Surrogate-model predictions

compound & method & remark & result \\
\hline
Ga(010) in contact with B-type pentoxide-structured Nb2O5(110) & ML-r2SCAN+rVV10 & this method failed a lab check: a work of adhesion's change between two substrates & interface separation energy 0.89 J/m² \\
Mo5Si3(110)/Nb6C5(11-1) interface & ML-r2SCAN+rVV10 & - & work of separation per unit area 3.54 J/m² \\
Y3TaO7(100)/InP(110) interface & ML-r2SCAN+rVV10 & - & work of separation per unit area 1 J/m² \\
La2Pd2O5(110)/NiF2(101) interface & ML-r2SCAN+rVV10 & - & work of separation per unit area 1.56 J/m² \\